# Surrogate-model predictions for materials that may not exist

ML-DFT (r2SCAN) run on AgFeO8Rh4 in F-43m finished: maximum thickness-shear electromechanical coupling coefficient k² = 1.0 %
ML-DFT (r2SCAN) run on AlLiSe4Zn2 in I-42m finished: maximum thickness-shear electromechanical coupling coefficient k² = 0.3 %